Estimated by a model fitted to DFT

ML-predicted HSE06 run on monoclinic ZrO2, Ca on Zr's site next to Re on Zr's site (remark: shallow levels aren't counted) finished: transition level for -2/-3 relative to the VBM = 5.13 eV
estimated HSE06 run on 4H-SiC (P63mc), extra K atom between lattice sites in the first coordination shell of Pd occupying one Si site (remark: shallow levels aren't counted) finished: 0/-1 thermodynamic level (from VBM) = 1.83 eV